Estimates from a network trained on simulations (not simulated directly)

* Zn0.6875Cd0.3125Se/In0.0625Al0.9375As heterojunction, pseudomorphic on Zn0.875Cd0.125Se(001): ML-HSE06 with spin–orbit coupling (remark: this method failed a lab check) conduction band discontinuity ΔEc (positive if higher in the second layer) 0.48 eV
* TiBe2Zn2Pb6O12 (space group P1), (011) face: ML-r2SCAN+rVV10 ionization potential (IP) 5.32 eV
* Mn2(PO4)(P2O7) (space group P-1): ML-r2SCAN+U+rVV10 formation energy -2.25 eV per atom
* Ga2O3(01-12) (R-3c)/Ge(100) (Fd-3m), coincidence cell 4: ML-r2SCAN+rVV10 with HSE06 band edges valence band discontinuity ΔEv (positive if higher in the film) -3.94 eV
* LiCuAl2Ge4N8 (space group P1): ML-r2SCAN hole mass 3.8 m0
* Pm-3m TiTc(110) on Ia-3 Dy2O3(110): ML-r2SCAN+rVV10 (remark: this method failed a lab check) interfacial work of separation 1.68 J/m^2
* BaSrCa2Cu (space group P4/mmm), (100) surface: ML-r2SCAN γ_surf 0.46 J/m^2
* amorphous Hf27.7Sc7.8O59.3N5.2: ML-r2SCAN+rVV10 (remark: a learned potential made the glass) modulus of elasticity 151 GPa
* amorphous In25Se17As58: ML-r2SCAN+rVV10 (remark: a learned potential made the glass) modulus of elasticity 37.2 GPa
* CuNiF6 (space group P4/ncc), neutral V_Cu center, Cu-rich: ML-r2SCAN+U energy of formation 8.67 eV
* CuSnPTe (space group P3m1), (0001) face: ML-r2SCAN+rVV10 γ_surf 0.46 J/m^2
* Ru2Cu3 (space group Fdd2), (100) face: ML-RPBE N adsorption energy (RPBE) 0.15 eV
* a-Si0.5Sn0.5O1.71N0.19 on top of GaN: ML-r2SCAN with hybrid band edges (remark: a learned potential made the glass; this method failed a lab check) conduction band offset (insulator relative to the semiconductor) 0.55 eV
* amorphous As19Sb4Se44S33: ML-HSE06 (remark: a learned potential made the glass) estimated bandgap without tail states 2.25 eV
* BaReF6 (space group P-1), (001) surface, from the bulk band edges: ML-HSE06 ionization potential (IP) 7.43 eV
* amorphous Si31.3Hf2O66.7: ML-r2SCAN+rVV10 (remark: a learned potential made the glass) modulus of elasticity 69 GPa
* Pb3ZnNb2O9 (space group Cm), (110) face, from the bulk band edges: ML-r2SCAN ionization potential (IP) 5.52 eV
* Cs2SbTe2S (space group P-1), Cs_i center, in the growth that favours it most: ML-r2SCAN+rVV10 with HSE06 band edges (remark: further charges may be stable) ΔHf (EF = E_VBM + Eg/2) 1.44 eV
* Zr3Sc16Mn3IrC14 (space group R3m): ML-r2SCAN electron-phonon resistivity at 300 K 95 μΩ·cm
* Nb5Se4(110) (I4/m)/ZnSnO3(11-20) (R3c) contact: ML-r2SCAN+rVV10 with HSE06 band edges (remark: this method failed a lab check) Ec − EF at the interface -0.18 eV
* amorphous Ga27.2Mg16O56.8: ML-r2SCAN+rVV10 (remark: a learned potential made the glass) modulus of elasticity 116 GPa
* Ac5Pd2O12 (space group C2/m), neutral O vacancy, O-rich: ML-r2SCAN energy of formation 0.83 eV
* Sr2NBr(10-14) (R-3m)/MgGeP2(110) (I-42d): ML-r2SCAN+rVV10 with HSE06 band edges valence band discontinuity ΔEv (positive if higher in the film) -0.18 eV
* Cs2TlP2F9 (space group P-3m1): ML-HSE06 estimated band gap 5.28 eV